Estimates, from a fitted model

compound | ML-estimated longitudinal sound velocity [km·s⁻¹]
TeH8C2Br4O4: 2.6
Fe3Te4: 2.9
Ca2.8Sm1.2Bi3: 3.3
CeMo2: 4.2
AsMg: 4.9
Be2Ge0.39Sn0.6Bi0.0095Sb0.0005: 6.4
Zr5Ge4: 5.7
Sb2Mo (space group Pnnm): 4.8